Machine-learning estimates for real and hypothetical materials (not simulated directly):

Calculations on Sb on Sn's site in Ag2CdSnS4 [Pc] (in the growth that favours it most) with ML-r2SCAN+rVV10 with HSE06 band edges (remark: further charges may be stable) yield a formation energy with Fermi level in mid gap of 0.50 eV.